ML-r2SCAN+rVV10 with HSE06 band edges predicts that the tetragonal HfO2(001)/vacancy-ordered double perovskite Cs2ZrCl6(100) heterojunction has an Ev(HfO2) - Ev(Cs2ZrCl6) of -1.37 eV. ML-r2SCAN+rVV10 with HSE06 band edges predicts that the orthorhombic SnS(100)/antifluorite K2Te(110) heterojunction has an Ev(SnS) - Ev(K2Te) of 0.60 eV.